Values estimated by a neural network for materials that may not exist (not calculations):

crystal & space group & case & functional & remark & result \\
\hline
Bi5In2YO15 & P-1, no. 2 & In-site Mn, at the defect's most favorable μ limit & ML-r2SCAN with HSE06 band edges & further charges may be stable & energy of defect formation with the Fermi level at the gap centre 0.33 eV \\
Sr3GaN3 & P63/m & La on Sr's site, in the growth that favours it most & ML-r2SCAN with HSE06 band edges & further charges may be stable & energy of defect formation with the Fermi level at the gap centre -0.67 eV \\
ordered Bi2Se1.5S1.5 & Pmc21, no. 26 & S-on-Bi antisite defect, at the defect's most favorable μ limit & ML-r2SCAN+rVV10 with HSE06 band edges & further charges may be stable & energy of defect formation with the Fermi level at the gap centre 1.11 eV \\
W7PtSe16 & P1, no. 1 & Se-site Li, at the defect's most favorable μ limit & ML-r2SCAN+rVV10 with HSE06 band edges & further charges may be stable & energy of defect formation with the Fermi level at the gap centre 1.99 eV \\
ordered In0.75Al0.25Sb & P-43m, no. 215 & Sb-site Se, at the defect's most favorable μ limit & ML-r2SCAN+rVV10 with HSE06 band edges & further charges may be stable & energy of defect formation with the Fermi level at the gap centre 0.84 eV \\
SnZrNiO6 & P212121, no. 19 & Ni-site Zn & an ML model of the study of a defect (r2SCAN, against HSE06's band edges) & further charges may be stable & ΔH_f of the defect at E_F = E_VBM + E_g/2 in its most favorable growth limit 2.45 eV \\
GeS2 & P21/c, no. 14 & Ge-site N & an ML model of the study of a defect (r2SCAN+rVV10, against HSE06's band edges, with one trapped carrier's self-interaction removed) & further charges may be stable & ΔH_f of the defect at E_F = E_VBM + E_g/2 in its most favorable growth limit 3.29 eV \\
RaHf(AsO4)2 & C2/m & interstitial Hf, in the growth that favours it most & ML-r2SCAN with HSE06 band edges & further charges may be stable & energy of defect formation with the Fermi level at the gap centre 4.04 eV \\
Ag2Cd3P10 & R3m & Cd vacancy, in the growth that favours it most & ML-r2SCAN+rVV10 with HSE06 band edges & further charges may be stable & energy of defect formation with the Fermi level at the gap centre 1.08 eV \\
ZnAlSbTe & R3m & interstitial H, in the growth that favours it most & ML-r2SCAN+rVV10 with HSE06 band edges & further charges may be stable & energy of defect formation with the Fermi level at the gap centre 1.67 eV \\
ordered Hg0.5Cd0.5S & Pna21, no. 33 & Cd-site Li, at the defect's most favorable μ limit & ML-r2SCAN+rVV10 with HSE06 band edges & further charges may be stable & energy of defect formation with the Fermi level at the gap centre 0.40 eV \\
TaAg3Se2S2 & Cmm2, no. 35 & Ag vacancy defect, at the defect's most favorable μ limit & ML-r2SCAN+rVV10 with HSE06 band edges & further charges may be stable & energy of defect formation with the Fermi level at the gap centre 0.14 eV \\
B3Te2S & P-3m1 & interstitial K & an ML model of the study of a defect (r2SCAN+rVV10, against HSE06's band edges) & further charges may be stable & ΔH_f of the defect at E_F = E_VBM + E_g/2 in its most favorable growth limit 3.74 eV \\
BaY4Si5O17 & P21/m & Al on Si's site, in the growth that favours it most & ML-r2SCAN with HSE06 band edges & further charges may be stable & energy of defect formation with the Fermi level at the gap centre -0.09 eV \\
Ho2TaCsO6 & Pmn21, no. 31 & Ta-site Ce, at the defect's most favorable μ limit & ML-r2SCAN with HSE06 band edges & further charges may be stable & energy of defect formation with the Fermi level at the gap centre 0.23 eV \\
Mg2SiO4 & Cmc21, no. 36 & Mg-site Ni, at the defect's most favorable μ limit & ML-r2SCAN with HSE06 band edges & further charges may be stable & energy of defect formation with the Fermi level at the gap centre 0.25 eV \\
As2Te3 & C2/m, no. 12 & Al interstitial & an ML model of the study of a defect (r2SCAN+rVV10, against HSE06's band edges) & further charges may be stable & ΔH_f of the defect at E_F = E_VBM + E_g/2 in its most favorable growth limit 1.82 eV \\
Al2BaO4 & P63, no. 173 & O-site F, at the defect's most favorable μ limit & ML-r2SCAN with HSE06 band edges & further charges may be stable & energy of defect formation with the Fermi level at the gap centre -0.27 eV \\
ZnYAsO & R-3m, no. 166 & H interstitial & an ML model of the study of a defect (r2SCAN, against HSE06's band edges) & further charges may be stable & ΔH_f of the defect at E_F = E_VBM + E_g/2 in its most favorable growth limit 0.58 eV \\
Ba2Gd2(B2O5)(BO3)2 & C2/c & Ga on Gd's site, in the growth that favours it most & ML-r2SCAN with HSE06 band edges & further charges may be stable & energy of defect formation with the Fermi level at the gap centre 1.39 eV \\
WCrLi2O6 & R3, no. 146 & O vacancy defect, at the defect's most favorable μ limit & ML-r2SCAN with HSE06 band edges & further charges may be stable & energy of defect formation with the Fermi level at the gap centre -0.15 eV \\
AuCa4Sb3 & Cc, no. 9 & Au vacancy defect, at the defect's most favorable μ limit & ML-r2SCAN+rVV10 with HSE06 band edges & further charges may be stable & energy of defect formation with the Fermi level at the gap centre 0.44 eV \\
CaBi2Ta2O9 & Cmc21 & F on O's site, in the growth that favours it most & ML-r2SCAN with HSE06 band edges & further charges may be stable & energy of defect formation with the Fermi level at the gap centre -0.39 eV \\
Y3CuGeSe7 & P63 & N on Se's site, in the growth that favours it most & ML-r2SCAN with HSE06 band edges & further charges may be stable & energy of defect formation with the Fermi level at the gap centre 2.23 eV \\
Be3CdS4 & Pmn21 & S vacancy, in the growth that favours it most & ML-r2SCAN with HSE06 band edges & further charges may be stable & energy of defect formation with the Fermi level at the gap centre 1.92 eV \\
CaSrPF & P4/nmm, no. 129 & P-site N, at the defect's most favorable μ limit & ML-r2SCAN with HSE06 band edges & further charges may be stable & energy of defect formation with the Fermi level at the gap centre 1.40 eV \\
Rb2Te3 & Pnma, no. 62 & Te-site As, at the defect's most favorable μ limit & ML-r2SCAN+rVV10 with HSE06 band edges & further charges may be stable & energy of defect formation with the Fermi level at the gap centre 0.51 eV \\
CuCd3Zr8O20 & C2, no. 5 & Cu-site Zn & an ML model of the study of a defect (r2SCAN, against HSE06's band edges) & further charges may be stable & ΔH_f of the defect at E_F = E_VBM + E_g/2 in its most favorable growth limit 0.51 eV \\
MgO & R3m & V on Mg's site, in the growth that favours it most & ML-r2SCAN with HSE06 band edges & further charges may be stable & energy of defect formation with the Fermi level at the gap centre -0.14 eV \\
CaSO4 & Cmcm, no. 63 & Cu interstitial, at the defect's most favorable μ limit & ML-r2SCAN with HSE06 band edges & further charges may be stable & energy of defect formation with the Fermi level at the gap centre 2.91 eV \\
NpSrRb2Te4 & P2/m, no. 10 & Te-site N & an ML model of the study of a defect (r2SCAN+rVV10, against HSE06's band edges, with one trapped carrier's self-interaction removed) & further charges may be stable & ΔH_f of the defect at E_F = E_VBM + E_g/2 in its most favorable growth limit 2.73 eV \\
VCsP2S7 & C2, no. 5 & vanadium-site Li, at the defect's most favorable μ limit & ML-r2SCAN with HSE06 band edges & further charges may be stable & energy of defect formation with the Fermi level at the gap centre 1.03 eV \\